Y2Bi4O8Te (P4/mmm) | ML-HSE06 | estimated E_gap: 0.61 eV
monoclinic Rb2MnAs2S6 (P2_1/c) | ML-r2SCAN+rVV10 | estimated E_gap: 1.79 eV
rhombohedral Ti5Al2C3 (0001) on top of tetragonal Bi2O2Te (103) | ML-r2SCAN+rVV10 with HSE06 band edges (remark: this method failed a lab check) | barrier height Φ_Bn: -0.42 eV
glassy gallium-germanium-arsenic-selenium (7 at.% Ga, 9 at.% Ge, 14 at.% As and 70 at.% Se) | ML-r2SCAN+D3 (remark: a learned potential made the glass) | estimated E_g excluding tail states: 1.64 eV
glassy Zr30.1Al4.5O62.1N3.3 | ML-r2SCAN with HSE06's shift (remark: a learned potential made the glass; this method failed a lab check) | estimated E_g (Tauc): 4.38 eV
monoclinic Y15Mg4Ni12 (C2/c), (11-1) surface plane | ML-r2SCAN | surface energy σ: 1.14 J/m²
Y5Si3 deposited on BeTe (110) | ML-r2SCAN | interfacial energy: -0.70 J/m²
rhombohedral Li5Mn7Zn16 (R3) | ML-r2SCAN+U | formation enthalpy: -0.14 eV per atom
tetragonal MnGe7As2 (I4/mmm), (001) surface plane | ML-RPBE | nitrogen adsorption energy calculated with the RPBE functional: 0.85 eV
SbRh3Ti2 (P6/mmm) | ML-r2SCAN | estimated E_gap: 0.00 eV
cubic Pr3Au3Bi4 (I-43d) | ML-r2SCAN+rVV10 | effective mass of electrons: 0.232 mₑ
YTaC2 (I4/mmm) | ML-r2SCAN, quasi-harmonic to first order | average linear CTE at 300 K (r2SCAN): 6.8 ×10⁻⁶ K⁻¹
WSi-terminated W5Si3 (110)–W (110) interface | ML-r2SCAN+rVV10 (remark: this method failed a lab check) | work of separation: 5.30 J/m²
monoclinic Sr2VGa2O7 (C2/m) | ML-r2SCAN | bulk modulus B: 106 GPa
monoclinic K4Mo2O6P2·3H2O (C2/c), (110) surface plane, from the bulk band edges | ML-r2SCAN | valence band maximum below the vacuum level: 4.03 eV
SnBi2Te4 homobilayer | ML-r2SCAN+rVV10 (remark: this method failed a lab check) | work of separation: 0.310 J/m²
triclinic C17H23NO4 (P1) | ML-r2SCAN | shear modulus μ: 4.82 GPa
ZrO2/Pb3Mo interface | ML-r2SCAN (remark: a learned potential made the glass) | unrelaxed work of adhesion: 0.33 J/m²
Sb (0001)–HfS2 monolayer interface | ML-r2SCAN+rVV10 | rigid work of separation: 0.25 J/m²
rhombohedral Mn3O2(MoO4) (R3) | ML-r2SCAN+U | shear modulus μ: 46.3 GPa
rhombohedral Mn3Ge3Te4Br4 (R-3m) | ML-r2SCAN+rVV10 | shear modulus μ: 16.4 GPa
rutile-type RuO2 (100) on top of quartz-type AlAsO4 (10-12), coincidence cell 2 | ML-r2SCAN+rVV10 with HSE06 band edges (remark: this method failed a lab check) | barrier height Φ_Bn: 2.71 eV
CsCl-type HoMg (100)/rhombohedral CaPdF6 (01-12) interface | ML-r2SCAN+rVV10 (remark: this method failed a lab check) | work of separation: 6.96 J/m²
cubic KBr (100)/tetragonal CuGaS2 (110) stack | ML-r2SCAN+rVV10 with HSE06 band edges | valence-band edge of KBr above that of CuGaS2: -1.87 eV
orthorhombic CaGe2O5, Y at the Ca position | ML-r2SCAN with HSE06 band edges (remark: further charges may be stable) | charge-state transition level (+/0) referenced to the VBM: 4.89 eV
rhombohedral K2BaMo2O8 (R-3m) | ML-r2SCAN | effective mass of electrons: 3.6 mₑ
tetragonal Ga3Ag2B3Sb4Se4 (P-4m2), evaluated at temperature T = 300 K | ML-r2SCAN | lattice thermal conductivity without isotope scattering: 2.20 W/m·K
glassy gallium-arsenic-selenium (35 at.% Ga, 17 at.% As and 48 at.% Se) | an ML model of a learned potential | specific mass: 4.54 g/cm3
CaCuTeF (P4/nmm) | ML-r2SCAN | high-frequency dielectric constant ε_∞ (r2SCAN): 6.33
tetragonal CaAu2O4 (I4_1/a) | ML-r2SCAN | mean linear CTE at 300 K: 9.0 ×10⁻⁶ K⁻¹
hexagonal Zr (10-11) on top of tetragonal BaAl2Te4 (100) | ML-r2SCAN+rVV10 with HSE06 band edges (remark: this method failed a lab check) | barrier height Φ_Bn: 0.39 eV
orthorhombic Sr3GaN3 (Cmcm), (010) surface plane | ML-r2SCAN | valence band maximum below the vacuum level: 2.77 eV